Machine-learning estimates, not calculations

monoclinic ZrO2, complex of a Nb atom occupying a Zr site and Se on the O site; ML-estimated HSE06; binding energy in the neutral charge state 0.34 eV
monoclinic HfO2, nearest-neighbour configuration of one Ta atom in place of a host Hf atom and one Na atom in place of a host Hf atom; ML-HSE06; binding energy (Fermi level at the conduction band's bottom) -0.3 eV
wurtzite GaN (space group P63mc), first-neighbour pair formed by the C-on-N substitution and the W_Ga substitutional defect; ML-predicted HSE06; fixed-charge binding energy for C_N(-1) + W_Ga(+1) → C_N–W_Ga(0) 1.04 eV
4H-SiC, nearest-neighbor pair of chlorine replacing a carbon atom and substitutional bismuth on the carbon sublattice; surrogate HSE06; binding energy (positive if they attract) (Bi_C(+1) + Cl_C(+2) → Bi_C–Cl_C(+3)) -0.52 eV